Crystal; Symmetry; Method; Remark; Highest Γ-point phonon frequency [cm⁻¹]
Li3Ti2V3O10; P-1; ML-r2SCAN+U; without LO-TO splitting; 717
Ni[B(OH)4]Cl; R3m; ML-r2SCAN; without LO-TO splitting; 3611
LuBeAlO4; Pnma, No. 62; ML-r2SCAN; without LO-TO splitting; 926
Mg3Ga2N4; C2/c, No. 15; ML-r2SCANh; without LO-TO splitting; 734
Mg3Au6Zn; P21/m, No. 11; ML-r2SCAN; without LO-TO splitting; 249
Zr5Sn3Se; P63/mcm; ML-r2SCAN; without LO-TO splitting; 277
Sc3WO7; C2221, No. 20; ML-r2SCAN; without LO-TO splitting; 871
Rb3In3P6N14; P1; ML-r2SCAN; without LO-TO splitting; 1196